Estimates for ideal, clean interfaces

estimated r²SCAN+rVV10 gives Fm-3m HoAs(100) on R-3m RbLuSe2(11-20) (remark: this method failed a lab check: work of separation) a work of separation of 0.68 J/m². estimated r²SCAN+rVV10 gives F-43m GaAs (111)A covered by C2/m Ni3Sn4 (20-1) (remark: this method failed a lab check: work of separation) a work of separation of 1.39 J/m². estimated r²SCAN+rVV10 gives P63/mmc TaS2 (0001) covered by P6/mmm AlB2 (0001) a work of separation of 0.93 J/m². estimated r²SCAN+rVV10 predicts that R-3m KErTe2 (10-14) covered by Fm-3m Ca (110) (remark: this method failed a lab check: work of separation) has a work of separation of 0.94 J/m². estimated r²SCAN+rVV10 gives Pmn21 Te2SO7 (010) covered by F-43m GaN (100) a work of separation of 0.71 J/m². estimated r²SCAN+rVV10 predicts that P213 CoSi (100) covered by Pm-3m SrTl (110) has a work of separation of 1.99 J/m². estimated r²SCAN+rVV10 predicts that Fm-3m Pb(111) on Pnma LaYO3(110) (remark: this method failed a lab check: work of separation) has a work of separation of 0.69 J/m². estimated r²SCAN+rVV10 gives Sr (001) on Zr-terminated 211 MAX-type Zr2SnC (0001) (remark: this method has passed no lab check, and failed one on pairs that react) a work of separation of 1.56 J/m². estimated r²SCAN+rVV10 gives R-3c Al2O3 (01-12) covered by P-3m1 Ac2O3 (01-11) a work of separation of 1.57 J/m². estimated r²SCAN+rVV10 predicts that P6/mmm SrPd5 (10-10) covered by Cmcm Pd3Te2 (021) has a work of separation of 2.48 J/m². estimated r²SCAN+rVV10 predicts that P63/mcm Zr5Ge3(0001) on R-3m TlErS2(0001) (remark: this method failed a lab check: work of separation) has a work of separation of 1.63 J/m². estimated r²SCAN+rVV10 gives Pnnm FeAs2 (010) covered by P63/mmc Na3As (0001) a work of separation of 0.6 J/m². estimated r²SCAN+rVV10 predicts that R-3c Ga2O3 (01-12) covered by P63/mmc Mg (0001) (remark: this method failed a lab check: work of separation) has a work of separation of 1.76 J/m². estimated r²SCAN+rVV10 predicts that R-3m RbHoSe2 (10-14) covered by Pm-3m Sr3SnO (110) (remark: this method failed a lab check: work of separation) has a work of separation of 0.75 J/m². estimated r²SCAN+rVV10 gives C2/m CuAl(11-2) on Cmcm ScSi(111) a work of separation of 2.45 J/m². estimated r²SCAN+rVV10 predicts that P63mc CdSe (10-10) covered by R-3m LiRhO2 (10-14) has a work of separation of 0.77 J/m². estimated r²SCAN+rVV10 predicts that R-3c Ti2O3 (01-12) covered by Fm-3m Rh2P (110) has a work of separation of 1.99 J/m². estimated r²SCAN+rVV10 predicts that Pm-3m VIr3 (110) covered by P42/mnm IrO2 (100) has a work of separation of 3.87 J/m². estimated r²SCAN+rVV10 predicts that Fm-3m Cu(100) on P-3m1 MgBr2(0001) (remark: this method failed a lab check: work of separation) has a work of separation of 0.3 J/m². estimated r²SCAN+rVV10 predicts that Pnnm PtO2 (100) covered by I-4 Ni3P (110) (remark: this method failed a lab check: work of separation) has a work of separation of 2.51 J/m². estimated r²SCAN+rVV10 predicts that I4/mcm RbN3 (101) covered by P42/mnm MnO2 (110) has a work of separation of 0.94 J/m². estimated r²SCAN+rVV10 gives Pm-3m BaNbO3 (111) covered by P-3m1 PtTe2 (0001) a work of separation of 1.71 J/m². estimated r²SCAN+rVV10 gives I41md TaAs (101) covered by Pm-3m ZrRu (110) a work of separation of 3.41 J/m². estimated r²SCAN+rVV10 gives Fm-3m LuS (100) covered by P4/mmm NbIr (100) a work of separation of 3.14 J/m². estimated r²SCAN+rVV10 predicts that Pmn21 Cu2CdSiS4 (110) covered by I4/mcm Ni2B (101) (remark: this method failed a lab check: work of separation) has a work of separation of 1.6 J/m². estimated r²SCAN+rVV10 gives Fm-3m Al(110) on Pa-3 PdAs2(111) a work of separation of 2.18 J/m². estimated r²SCAN+rVV10 gives Fm-3m CaSe(100) on I41/amd LuPO4(110) a work of separation of 0.55 J/m². estimated r²SCAN+rVV10 predicts that Fm-3m GeTe (100) covered by I-42m Cu2WS4 (001) has a work of separation of 0.26 J/m². estimated r²SCAN+rVV10 gives I-4 Zr3Te (100) covered by Cmcm NiB (110) a work of separation of 3.83 J/m². estimated r²SCAN+rVV10 predicts that P-4m2 Si3Ge (112) [diamond structure (110)] covered by Fd-3m LaRu2 (110) (remark: this method failed a lab check: work of separation) has a work of separation of 3.61 J/m². estimated r²SCAN+rVV10 gives I4/mcm Hf2Si(211) on I4/mmm TiAl3(101) a work of separation of 3.37 J/m².